Ce0.99Th0.01Rh2Si2 sample notes — ML-estimated atomic volume Ω should be 16.66 Å³.